Machine-learning estimates, not calculations

According to ML-r2SCAN+rVV10, a V<sub>3</sub>Sb (100)/A15 W (100) stack has a work per unit area to separate the interface into two free surfaces of 5.83 J m⁻². According to ML-r2SCAN+rVV10, a Nb<sub>3</sub>Te (111)/Ta<sub>4</sub>AlC<sub>3</sub> (0001) stack has a work per unit area to separate the interface into two free surfaces of 3.81 J m⁻². According to ML-r2SCAN+rVV10, a HfGeTe<sub>4</sub> (010)/Cu<sub>3</sub>NbSe<sub>4</sub> (110) stack has a work per unit area to separate the interface into two free surfaces of 0.4 J m⁻². According to ML-r2SCAN+rVV10, the RuAl (110)/corundum-structured In<sub>2</sub>O<sub>3</sub> (01−12) interface (remark: this method failed a lab check: a work of adhesion's change between two substrates) has a reversible work per unit area to separate the interface into two free surfaces of 2.24 J m⁻². At the ML-r2SCAN+rVV10 level, a Be (10-11)/W<sub>2</sub>C (111) stack shows a work per unit area to separate the interface into two free surfaces of 4.06 J m⁻². At the ML-r2SCAN+rVV10 level, a Ti (0001)/Nb<sub>3</sub>Si<sub>2</sub> (111) stack shows a work per unit area to separate the interface into two free surfaces of 4.37 J m⁻². According to ML-r2SCAN+rVV10, a NiB (110)/TiRu (100) stack has a work per unit area to separate the interface into two free surfaces of 5.4 J m⁻². According to ML-r2SCAN+rVV10, an ErMg (100)/TiSe (10-10) stack has a work per unit area to separate the interface into two free surfaces of 2.02 J m⁻².